Estimates for ideal, clean interfaces

{"compound": "Ag(100) [Fm-3m] covered by Cs(100) [Im-3m]", "method": "ML-r2SCAN+rVV10", "ideal work of separation [J/m²]": 0.8}
{"compound": "Sr2Nb2O7(010) [Cmc21] covered by TaN(10-10) [P-6m2]", "method": "ML-r2SCAN+rVV10", "remark": "this method failed a lab check: work of separation", "ideal work of separation [J/m²]": 0.9}